Surrogate-model predictions

Formula	Space group	System	Method	Remark	Result
wurtzite AlN	-	Sb occupying one Al site with a vacant Al site as its nearest neighbour	surrogate HSE06	shallow levels aren't counted	transition level above valence band (+1/0) 1.67 eV
ceria (CeO2)	Fm-3m	Zn at a Ce site beside Ag at a Ce site	ML-estimated HSE06	shallow levels aren't counted	location of ε(-4/-5) above the valence band edge 1.92 eV
alpha-Al2O3	R-3c	complex of a Hf_Al substitution and S in place of one O atom	surrogate HSE06	shallow levels aren't counted	(+2/+1) level measured from the valence band maximum 1.29 eV
hexagonal La2O3	P-3m1	S_O-H_i pair	surrogate HSE06	shallow levels aren't counted	location of ε(+7/+5) above the valence band edge 0.96 eV